Properties predicted by machine learning for known or invented materials (not simulated directly):

With ML-r2SCAN, we obtain for LaZn₆Hf₂ (space group P4/mmm, #123) a R at λ = 633 nm of 59.1 %. Calculations on ZnAu₄Ga₄ (space group R3, #146) with ML-r2SCAN yield a R at λ = 633 nm of 71.9 %. Calculations on Y₂Hf₈Si₄NiGe (space group C2, #5) with ML-r2SCAN yield a R at λ = 633 nm of 49.0 %. With ML-r2SCAN, we obtain for La2Mg (space group I4/mmm) a R at λ = 633 nm of 64.7 %. Calculations on Ca₂CuSn₃ (space group I4/m, #87) with ML-r2SCAN yield a R at λ = 633 nm of 56.4 %. With ML-r2SCAN+rVV10, we obtain for Sc₃In₄Ga₂Te₆S₆ (space group R3, #146) a R at λ = 633 nm of 28.2 %. With ML-r2SCAN, we obtain for Sr₃Al₂Si₃ (space group Cmcm, #63) a R at λ = 633 nm of 40.9 %. With ML-r2SCAN, we obtain for Tl₂V₇Te (space group P2₁/m, #11) a R at λ = 633 nm of 53.5 %. With ML-r2SCAN, we obtain for Mg₂Mo₄AlSn₃ (space group Pmm2, #25) a R at λ = 633 nm of 50.7 %. With ML-r2SCAN, we obtain for Nb₁₀Al₂Cu₁₅Ge₃ (space group Imma, #74) a R at λ = 633 nm of 56.8 %. With ML-r2SCAN, we obtain for PdPt₉In₂ (space group P4/mmm, #123) a R at λ = 633 nm of 68.2 %. With ML-r2SCAN, we obtain for La₃Li₄Sb₄O₂ (space group C2/m, #12) a R at λ = 633 nm of 32.0 %. With ML-r2SCAN, we obtain for Zn₄CoNiSn₄Ir₃ (space group P1̄, #2) a R at λ = 633 nm of 52.4 %. Calculations on Ba₂YAg₂ (space group P4/mbm, #127) with ML-r2SCAN yield a R at λ = 633 nm of 56.2 %. Calculations on Sr₁₁Y₄In₃Cu₆Ni₃ (space group P1, #1) with ML-r2SCAN yield a R at λ = 633 nm of 56.9 %. Calculations on BaPdAl (space group P-6m2) with ML-r2SCAN yield a R at λ = 633 nm of 64.7 %.